Within ML-r2SCAN, N1 P1 Sr3 [P4/mbm, no. 127] is found to have a predicted gap slope with log volume of 1.9 eV. Within ML-r2SCAN, Al1 Ir3 Sr2 [P$\bar{6}$m2, no. 187] is found to have an elastic constant (C11) of 196 GPa. Al1 Ir1 Nb6 [Pm$\bar{3}$, no. 200] was studied in ML-r2SCAN, where its states at Fermi level equals 0.8 per eV per atom. Within ML-HSE06, Cd vacancy in K2Zn7CdTe13 [P4mm] (remark: further charges may be stable) is found to have a transition level below conduction band (0/-1) of 1.3 eV.